At the ML-r2SCAN+rVV10 level, amorphous Ge17Si50Se18S15 (at.%) (remark: a learned potential made the glass) shows a volumetric mass density of 3.28 g/cm^3.